Task: estimate the ML-DFT (r2SCAN) result for the (190) surface plane of RbPd5Sb3 in No. 63.
Answer: H adsorption energy (r2SCAN) -0.36 eV

Task: estimate the ML-DFT (r2SCAN) result for non-crystalline La2O3-ZrO2-TeO2 (molar ratio 55:37.2:7.8) (remark: a learned potential made the glass).
Answer: static dielectric constant 25.4

Task: estimate the ML-DFT (r2SCAN) result for AlAsO4 in No. 8.
Answer: clamped-ion permittivity ε_∞ computed with the r2SCAN functional 2.70

Task: estimate the ML-hybrid DFT (HSE06) result for the (201) surface plane of Ag2Cr2GeSe6 in No. 12 (from the bulk band edges).
Answer: VBM depth below vacuum 5.76 eV

Task: estimate the ML-HSE06+SOC result for the In0.1875Ga0.8125As/Sc interface, (001) orientation, at the in-plane lattice constant of GaAs (remark: this method failed a lab check).
Answer: electron barrier from In0.1875Ga0.8125As into Sc 0.49 eV

Task: estimate the ML-DFT (r2SCAN) result for Ti7F6 in R-3.
Answer: bulk modulus K 73 GPa

Task: estimate the ML-r²SCAN+rVV10 with HSE06 band edges result for Co(0001) on a CdF2(110) substrate.
Answer: barrier height Φ_Bn 0.65 eV

Q: What does ML-r²SCAN with HSE06 band edges give for an O_i center in Ca2NbVO6 in No. 14 (remark: further charges may be stable)?
A: The (0/-) CTL above the VBM is 1.51 eV.

Q: What does ML-DFT (r2SCAN) give for the (010) surface plane of AlSi2C2N in No. 36?
A: The surface energy is 2.47 J/m^2.

Q: What does ML-r²SCAN+rVV10 give for the Co(0001)/single-layer SnS2 contact?
A: The unrelaxed work of adhesion is 3.56 J/m^2.

Task: estimate the ML-r²SCAN+rVV10 with HSE06 band edges result for interstitial H in Ga2SbSe4 in P4/nnc (remark: further charges may be stable).
Answer: (+/0) CTL above the VBM 1.22 eV

Q: What does ML-hybrid DFT (HSE06) give for Sr3GeO in No. 74?
A: The optical permittivity ε_opt is 11.4.

Task: estimate the ML model of a dielectric-dependent hybrid+SOC result for β-Ga2O3/β-Al0.25In0.5Ga1.25O3 on β-AlIn0.25Ga0.75O3(001) (remark: this method failed a lab check).
Answer: electron barrier from β-Ga2O3 into β-Al0.25In0.5Ga1.25O3 -0.21 eV

Task: estimate the ML-r²SCAN with HSE06 band edges result for a V_Se center in La2O2Se in No. 164 (remark: further charges may be stable).
Answer: (+/0) CTL above the VBM 2.83 eV

Task: estimate the ML-hybrid DFT (HSE06) result for BaCeP2 in No. 227.
Answer: estimated E_g 1.07 eV

Task: estimate the ML-r²SCAN+U+rVV10 result for GaSnF7 in No. 2.
Answer: estimated E_g 4.60 eV